ML estimates for real and hypothetical materials.

crystal & space group & theory & result \\
\hline
ordered Rb0.5Li0.5CaCl3 & R3 & ML-r2SCAN+rVV10 & c-axis electron effective mass 0.5 m0 \\
ZnRhNiCa2 & Imm2 & ML-r2SCAN & minimum principal-axis bare plasma energy ħω_p,min 3.6 eV \\